Properties predicted by machine learning for possibly hypothetical materials (not first-principles results)

With ML-r2SCAN+rVV10, we obtain for the HfO2 (010) [Pbca]/SnWO4 (100) [Pnna] interface (remark: this method failed a lab check) a work of separation of 1.36 J/m².
With ML-DFT (r2SCAN), we obtain for the (102) surface of HfPbSe3 (Pnma) a surface energy of 0.22 J/m2.
Calculations on tetragonal SiTi8 (#139) with ML-DFT (r2SCAN) yield a plasma frequency of 2.42 eV.
With ML-DFT (r2SCAN), we obtain for a rhombohedral CdO14Pb3Ru4(10-14) slab (#166) a surface energy of 1.05 J/m2.
Calculations on ML InSe in contact with Fe (110) with ML-r2SCAN+rVV10 yield a unrelaxed work of separation of 2.31 J/m².
Calculations on LiTaTe5W3Se3 (P-1) with ML-hybrid DFT (HSE06) yield a predicted band gap of 0.84 eV.
With ML-DFT (r2SCAN), we obtain for the (110) surface of CdSnP2 (I-42d) an ionization energy of 5.48 eV.
Calculations on Pb2ZrTiO6 (100) [I4mm] [perovskite (110)] on CuAlS2 (110) [I-42d] with ML-r2SCAN+rVV10 with HSE06 band edges yield a valence offset (film less substrate) of -1.69 eV.
With ML-r2SCAN+D4, we obtain for monoclinic AlCoF6Li2 (#4) a bulk modulus of 76 GPa.
Calculations on the O self-interstitial in tetragonal HfO4Si (#88) with ML-r2SCAN with HSE06 band edges (remark: further charges may be stable) yield a transition level above valence band (+1/0) of 1.06 eV.
With ML-r2SCAN+rVV10 with HSE06 band edges, we obtain for ML PbI2 in contact with Cu (111) (remark: this method failed a lab check) an electron barrier of -0.14 eV.
With ML-r2SCAN+rVV10 with HSE06 band edges, we obtain for I4/mmm In(110) on F-43m CuBr(110) (remark: this method failed a lab check) an electron barrier of 1.21 eV.